These calculated values have been blurred a little, so none is exact

Within approximate HSE06, the Y_Hf-Zr_Hf complex in monoclinic HfO2 is found to have a defect-pair binding energy for Y_Hf(0) + Zr_Hf(0) → Y_Hf–Zr_Hf(0) of 0.32 eV. A nearest-neighbor pair of oxygen in place of one carbon atom and an oxygen atom occupying a carbon site in 4H-SiC was studied in approximate HSE06, where its binding energy of the pair in charge state +2 equals 1.12 eV. A C atom occupying an O site paired with an Y atom occupying an Al site in α-Al2O3 was studied in approximate HSE06 (remark: C_O–Y_Al(+6) may not be converged; the host may rearrange around C_O–Y_Al(+6); C_O(+6) may not be converged), where its binding energy of the pair in charge state +6 equals 0.74 eV.